Surrogate-model predictions

compound  theory  work of separation (WoS) [J/m²]
β-W (111)/pyrochlore Bi2Ru2O7 (111) junction  ML-r²SCAN+rVV10  4.34
WC-type MoP (10-10)/cubic FeRh (100) junction  ML-r²SCAN+rVV10  3.97